compound	space group	theory	remark	result
non-crystalline PLaOxNy (P:La = 61:39, O:N = 94:6)	-	ML-r2SCAN	a learned potential made the glass	total dielectric constant (electronic + ionic) 11
Ti3Fe4Si	Im-3m	ML-HSE06	-	estimated bandgap energy 0.7 eV